Output of a DFT surrogate for materials that may not exist

ML-r2SCAN shifted to the HSE06 gap predicts that Ca2AcSbO6 (R3, No. 146) has an efficiency of an ideal solar cell 0.5 μm thick by direct absorption of 0.0 %.
ML-r²SCAN predicts that LaTaGe3 (P63/mmc, No. 194) has a Poisson ratio of 0.240.
ML-r2SCAN+rVV10 predicts that ScAs3Rh2Se12 (P-1) has a density of 5.23 g/cm³.
ML-r²SCAN gives MnNb3Ge2Rh16 (C2/m) a wavelength (dip in reflectance) of 556 nm.
ML-HSE predicts that FrCaBr3 (P63/mmc, No. 194) has a reflectance below the gap of 0.068.
ML-r2SCAN+U predicts that BiSbIrSO10 (P-1, No. 2) has an elastic constant (C12) of 35 GPa.
ML-r2SCAN+U and HSE06 gives SiV3O9 (R-3) a strongest infrared line's intensity of 5692 km/mol.
ML-r2SCAN shifted to the HSE06 gap predicts that Sc7In24SbS48 (R3, No. 146) has an onset of direct absorption at 1 per μm of 2.08 eV.